Surrogate-model predictions

Im-3m Mo(110) on P63mc CdS(10-10) was studied in surrogate r2SCAN+rVV10 (remark: this method failed a lab check: work of separation), where its work of separation (WoS) equals 2.05 J/m².

Within surrogate r2SCAN+rVV10, Pnma Ba₃GeO(010) with an I4/mmm Tb₂O₂Te(102) overlayer is found to have a work of separation (WoS) of 1.04 J/m².

F-43m ZnTe(110) with a Pa-3 SrN₂O₆(110) overlayer was studied in surrogate r2SCAN+rVV10, where its work of separation (WoS) equals 0.32 J/m².

Within surrogate r2SCAN+rVV10, Tl(0001) deposited on MoB(112) (remark: this method has passed no lab check, and failed one on pairs that react) is found to have an interfacial cleavage energy of 1.63 J/m².

Within surrogate r2SCAN+rVV10, I4/mmm WSi₂(110) with a Pm-3m FeCo(110) overlayer is found to have a work of separation (WoS) of 4.48 J/m².

Ta(110) deposited on brookite-structured TiO₂(001) was studied in surrogate r2SCAN+rVV10 (remark: this method failed a lab check: a work of adhesion's change between two substrates), where its interfacial cleavage energy equals 2.64 J/m².

Within surrogate r2SCAN+rVV10, Os(0001) on NiSi2(111) (fluorite structure) (remark: this method has passed no lab check, and failed one on pairs that react) is found to have an interfacial cleavage energy of 4.16 J/m².

Within surrogate r2SCAN+rVV10, Cmce Ga(111) on Imm2 Cu2SnTe3(010) is found to have a work of separation (WoS) of 0.86 J/m².

Within surrogate r2SCAN+rVV10, P-3m1 Tm₂O₂S(01-11) with a P4₂/mnm TiO₂(100) overlayer is found to have a work of separation (WoS) of 0.9 J/m².

Within surrogate r2SCAN+rVV10, P-6m2 MoC(10-11) on C2/c Bi2Se3O10(110) (remark: this method failed a lab check: work of separation) is found to have a work of separation (WoS) of 2.2 J/m².

Within surrogate r2SCAN+rVV10, Pm-3m ScAl₃(100) with a P2₁/m HfTe₃(001) overlayer is found to have a work of separation (WoS) of 1.03 J/m².

Al3Sc(111) on SrO(001) (rock salt structure) was studied in surrogate r2SCAN+rVV10 (remark: this method failed a lab check: a work of adhesion's change between two substrates), where its interfacial cleavage energy equals 0.79 J/m².

Fm-3m BaF2(110) on P63mc GaN(10-10) was studied in surrogate r2SCAN+rVV10, where its work of separation (WoS) equals 0.79 J/m².

Pmc2₁ AlGaN₂(100) [wurtzite (11-20)] with a P6/mmm LaZn₅(10-10) overlayer was studied in surrogate r2SCAN+rVV10 (remark: this method failed a lab check: work of separation), where its work of separation (WoS) equals 2 J/m².

Within surrogate r2SCAN+rVV10, P6/mmm YSi2(10-11) on R-3 ZnSnF6(01-12) (remark: this method failed a lab check: work of separation) is found to have a work of separation (WoS) of 0.63 J/m².

F-43m ZnTe(111)A with a P6₃/mmc BaAgSb(0001) overlayer was studied in surrogate r2SCAN+rVV10, where its work of separation (WoS) equals 0.37 J/m².